## tetragonal Ge2Pd2Th(103) (I4/mmm)
ML-DFT (r2SCAN) results
electron work function: 4.01 eV